NbRbTeO6 [Imma]
functional: ML-GGA-PBEsol
shear modulus: 86 GPa